Machine-learning estimates, not calculations

[ML-r2SCAN+rVV10] Ta3Al2C(110) (P4_132)/Ac(110) (Fm-3m) stack: W_sep = 2.5 J/m²